All values below are estimates from a machine-learned model of what the named method would give, not calculations or measurements. Some random noise has been added.

The segregation energy (dopant energy at the best interface site minus that inside the semiconductor) that estimated r²SCAN assigns to a-Zr0.9Y0.1O1.95 on Si (001) with the Na_i defect at the interface (remark: an idealized interface; a learned potential made the glass) is -3.1 eV.
With estimated r²SCAN, the best-site segregation energy for one Mg atom in place of a host Si atom at the interface of Si (001) with an overlayer of NbRh3 (relaxed from COD 1539040) (remark: an idealized interface) is -3.3 eV.
The estimated r²SCAN result for the solute segregation energy (energy with the dopant at its preferred interface site less that with it in the semiconductor) of N substituting for Si sitting between the YCu5 film and the Si (110) surface (remark: an idealized interface) is about -3.2 eV.
The estimated r²SCAN prediction for the solute segregation energy (energy with the dopant at its preferred interface site less that with it in the semiconductor) of an interface between Zr2Si and Si (111) containing an extra Li atom between lattice sites (remark: an idealized interface) is -0.2 eV.
Turning to the Ta interstitial where Nb2Se3 meets Si (110) (remark: an idealized interface), the estimated r²SCAN energy of segregation (dopant at the optimal interface site minus dopant in the semiconductor) amounts to -0.8 eV.
The table lists the estimated r²SCAN segregation energy per atom (most stable interface position minus a position inside the semiconductor) for a single Sn atom replacing Ge at the Ge (001) face beneath a layer of ZrN (rock salt) (remark: an idealized interface) as -0.6 eV.
In this work, the segregation energy (negative when the best interface site is more stable than a site inside the semiconductor) for Sb at a site normally held by Si at the Cu2As/Si (001) interface (remark: an idealized interface) at the estimated r²SCAN level is -0.64 eV.
Result for the P_Si substitutional defect at the Rh2Ge (Co2Si type)/Si (001) interface (remark: an idealized interface), estimated r²SCAN level, interfacial segregation energy: -1.3 eV.
Applied to the EuSi2/Ge (110) heterointerface hosting the Nb interstitial (remark: an idealized interface), estimated r²SCAN gives the dopant segregation energy (positive if the dopant prefers the semiconductor interior to every interface site) as about -3.9 eV.
Estimated r²SCAN predicts the interfacial dopant segregation energy for Hf at an interstitial site at the buried interface of a-Zr0.6Tm0.4O1.54N0.17-covered Si (001) (remark: an idealized interface; a learned potential made the glass) to be -8.62 eV.
[estimated r²SCAN] The segregation energy per dopant atom for the Sb_Si substitutional defect at the boundary between Si (110) and a film of Hf2Ga3 (remark: an idealized interface) is -1.41 eV.
If you need the dopant segregation energy (positive if the dopant prefers the semiconductor interior to every interface site) for the Cr interstitial at the Si (111) face beneath a layer of ScPt (relaxed from COD 1523662) (remark: an idealized interface), estimated r²SCAN gives -1.9 eV.
